| crystal | theory | remark | static k value |
|---|---|---|---|
| a-Te0.35Sb0.28Se0.24Ge0.13 | ML-r²SCAN | a learned potential made the glass | 32.6 |